formula & functional & remark & predicted Tauc gap [eV] \\
\hline
amorphous Ge45Nb34Ti21 oxide & ML-r2SCAN with HSE06's shift & a learned potential made the glass; this method failed a lab check & 4.48 \\